At the ML-r2SCAN+rVV10 level, the Os(0001)–B-terminated AlB₂(0001) interface (remark: this method failed a lab check) shows a work of separation of 4.4 J/m².
According to ML-r2SCAN+rVV10 with HSE06 band edges, monolayer Bi₂Te₃ contacted by Ag(110) (remark: this method failed a lab check) has an electron barrier of -0.8 eV.
At the ML-r2SCAN level, the (P_Sc + Sc_P) defect complex in Sc₈PTe₄S₃ (R-3m) (charge: 0) shows an energy to exchange two nearby atoms of 5.9 eV.
At the ML-PBEsol + SOC level, P (Fm-3m) shows a resistivity at 300 K of 6 μΩ cm.
At the ML-r2SCAN+rVV10 level, monolayer BiOI contacted by NiSi₂(111) shows a unrelaxed work of separation of 0.3 J/m².
According to ML-HSE06, InMn₂CuO₄ (P-3m1) has an estimated band gap of 1.6 eV.
According to ML-r2SCAN, Mg₂Al₄BiSbRh (P1) has a plasma frequency of 3.3 eV.
According to ML-r2SCAN+rVV10, CuHg2GaSe4 (I-42m) has a mean lattice thermal conductivity with one isotope of each element at 300 K by the Boltzmann equation in r2SCAN of 0.9 W/(m K).
According to ML-r2SCAN+rVV10 with HSE06 band edges, the NdTe(100) [Fm-3m]/SeO₂(101) [P4₁2₁2] contact (remark: this method failed a lab check; 4f levels left out) has an electron barrier of 1.1 eV.
At the ML-HSE06 level, the TlBe₂BO₃F₂ (10-14) surface (R32) (from the bulk band edges) shows an ionization potential of 7.6 eV.
According to ML-r2SCAN, SnCo₆As (Pm-3) has a plasma frequency of 3.6 eV.
According to ML-r2SCAN, Ir₃Zr in contact with a-ZrO₂, with 2 O/nm² at the interface (remark: a learned potential made the glass) has a unrelaxed work of separation of 3.7 J/m².